bilayer Lu$_2$PI$_2$ by ML-r2SCAN+rVV10 (remark: this method failed a lab check) → ideal work of separation 0.25 J/m2
bilayer MnGeP3 by ML-r2SCAN+rVV10 (remark: this method failed a lab check) → ideal work of separation 0.42 J/m2